cubic yttrium carbide Y₄C₃ (#220), V_Y migration, ion charge: 3, path: the easiest / ML-HSE06 on a learned potential's paths / migration barrier Em 0.79 eV
rhombohedral barium palladium copper phosphide Ba₂Pd₆CuP (#166), V_Pd migration, path: the easiest / ML-r2SCAN on a learned potential's paths / migration barrier Em 1.09 eV
monoclinic CaAs₂Se₄ (#7), V_As migration, ion charge: 1, path: the easiest / ML-HSE06 on a learned potential's paths / migration barrier Em 0.69 eV
monoclinic Ca₂Mn(AsO₄)₂ (#14), V_Ca migration, ion charge: 2, path: the easiest / ML-r2SCAN+U on a learned potential's paths / migration barrier Em 1.52 eV
trigonal sodium manganese oxide Na₁₄Mn₂O₉ (#147), Na interstitial migration, ion charge: 1, path: the easiest / ML-r2SCAN+U on a learned potential's paths / migration barrier Em 0.66 eV
triclinic titanium zirconium oxide Ti₃ZrO₈ (#2), V_O migration, ion charge: -2, path: the easiest / ML-r2SCAN on a learned potential's paths / migration barrier Em 0.80 eV
YVO4 (I41/amd), Y migration by the interstitial mechanism, charge: 3, path: the easiest / ML-r2SCAN on a learned potential's paths / migration barrier Em 0.87 eV
rhombohedral ZrP₂Se₆ (#146), Se interstitial migration, path: the easiest / ML-HSE06 on a learned potential's paths / migration barrier Em 0.55 eV
orthorhombic titanium gallium boride Ti₄GaB₆ (#65), V_Ti migration, path: the easiest / ML-r2SCAN on a learned potential's paths / migration barrier Em 3.69 eV
Sb2Se3 (Pbcn), Sb migration by the vacancy mechanism, charge: 3, path: the easiest / ML-r2SCAN on a learned potential's paths / migration barrier Em 0.75 eV
SrTiO3 (R3m), O migration by the vacancy mechanism, charge: -2, path: the easiest / ML-r2SCAN on a learned potential's paths / migration barrier Em 0.47 eV
zinc-blende ZnTe, V_Zn migration, ion charge: 2, path: the easiest / ML-r2SCAN on a learned potential's paths / migration barrier Em 1.29 eV
rhombohedral iron iridium oxide Fe₆IrO₁₂ (#148), V_O migration, ion charge: -2, path: the easiest / ML-r2SCAN on a learned potential's paths / migration barrier Em 1.02 eV
orthorhombic bismuth selenide (#62), V_Se migration, ion charge: -2, path: the easiest / ML-HSE06 on a learned potential's paths / migration barrier Em 0.67 eV
SrPdSnSi2 (I4mm), Si migration by the vacancy mechanism, path: the easiest / ML-r2SCAN on a learned potential's paths / migration barrier Em 0.88 eV
MgWN2 (P63/mmc), Mg migration by the vacancy mechanism, charge: 2, path: the easiest / ML-r2SCAN on a learned potential's paths / migration barrier Em 2.30 eV
cubic cadmium manganese telluride CdMn₃Te₄ (#215), Te interstitial migration, path: the easiest / ML-r2SCAN+rVV10 on a learned potential's paths / migration barrier Em 0.29 eV
orthorhombic AlSbSe₃ (#36), Sb interstitial migration, ion charge: 2, path: the easiest / ML-r2SCAN+rVV10 on a learned potential's paths / migration barrier Em 0.50 eV
tetragonal radium vanadium oxide Ra₂VO₄ (#139), Vac_Ra migration, ion charge: 2, path: the easiest / ML-r2SCAN+U on a learned potential's paths / migration barrier Em 1.82 eV
tetragonal cobalt indium selenide Co₅InSe (#123), V_Se migration, path: the easiest / ML-r2SCAN on a learned potential's paths / migration barrier Em 1.90 eV
NaGaW2O8 (P2/c), O migration by the vacancy mechanism, charge: -2, path: the easiest / ML-r2SCAN+U on a learned potential's paths / migration barrier Em 1.08 eV
TiSnO3 (I4), Ti migration by the vacancy mechanism, charge: 3, path: the easiest / ML-r2SCAN on a learned potential's paths / migration barrier Em 2.00 eV
monoclinic C₅H₆AgNO₃ (#4), V_Ag migration, ion charge: 2, path: the easiest / ML-r2SCAN on a learned potential's paths / migration barrier Em 0.83 eV
tetragonal strontium beryllium telluride Sr₃BeTe₄ (#121), V_Te migration, ion charge: -2, path: the easiest / ML-r2SCAN on a learned potential's paths / migration barrier Em 0.86 eV
monoclinic Rh-La-Cu compound Rh₇La₄Cu₄ (#12), V_Cu migration, path: the easiest / ML-r2SCAN on a learned potential's paths / migration barrier Em 1.18 eV
orthorhombic Hf-Au-Bi compound Hf₅AuBi₂ (#62), V_Au migration, path: the easiest / ML-r2SCAN on a learned potential's paths / migration barrier Em 2.29 eV
orthorhombic lanthanum iridium germanide La₂Ir₅Ge (#55), V_Ir migration, path: the easiest / ML-r2SCAN on a learned potential's paths / migration barrier Em 1.93 eV
cubic LiBa₂IO₆ (#225), V_Ba migration, ion charge: 1, path: the easiest / ML-HSE06 on a learned potential's paths / migration barrier Em 2.84 eV
monoclinic Rb₂AsS₃ (#12), V_S migration, ion charge: 2, path: the easiest / ML-r2SCAN+rVV10 on a learned potential's paths / migration barrier Em 0.68 eV
rhombohedral LiTaAs₂Au₂O₉ (#148), V_Au migration, ion charge: 1, path: the easiest / ML-HSE06 on a learned potential's paths / migration barrier Em 0.82 eV
bixbyite lutetium oxide, V_O migration, ion charge: -2, path: the easiest / ML-HSE06 on a learned potential's paths / migration barrier Em 1.07 eV
RaSe (Fm-3m), Ra migration by the vacancy mechanism, charge: 2, path: the easiest / ML-r2SCAN+rVV10 on a learned potential's paths / migration barrier Em 1.62 eV